monoclinic AgKCsAs (P21/m) was studied in ML-r2SCAN+rVV10, where its hole effective mass equals 2.87 mₑ.
Within ML-r2SCAN+rVV10, the Ag(100)/GdTaO4(001) interface (remark: this method failed a lab check) is found to have a W_sep of 0.66 J/m^2.
orthorhombic CoLi4F7 (Cccm) was studied in ML-DFT-HSE06, where its optical dielectric constant equals 2.14.
cubic Pr2Po2O7 (Fd-3m) was studied in ML-r2SCANh, where its optical dielectric constant equals 5.50.